Estimates for ideal, clean interfaces

At the surrogate r2SCAN+rVV10 level, cubic Li<sub>2</sub>Te(110)/cubic Cu<sub>3</sub>NbSe<sub>4</sub>(110) shows a work of separation of 0.61 J/m².
According to surrogate r2SCAN+rVV10, Pm-3m CuAu3(111) on Pm-3m BaSnO3(100) (remark: this method failed a lab check: work of separation) has a work of separation of 1.28 J/m².